Surrogate-model predictions

low quartz (silicon dioxide), As_O-Hf_Si associate by ML-HSE06 hybrid DFT (remark: shallow levels aren't counted) → donor level (+/0) below Ec 4.69 eV
4H-silicon carbide (P6₃mc), P_Si-Se_C associate by ML-estimated HSE06 hybrid DFT (remark: shallow levels aren't counted) → double donor level (2+/+) below Ec 1.69 eV
aluminum nitride, Fe_Al-Na_Al associate by ML-estimated HSE06 hybrid DFT (remark: shallow levels aren't counted) → triple acceptor level (2-/3-) below Ec 0.99 eV
baddeleyite (zirconium oxide), In_Zr-Nᵢ associate by ML-estimated HSE06 hybrid DFT (remark: shallow levels aren't counted) → triple acceptor level (2-/3-) below Ec 1.43 eV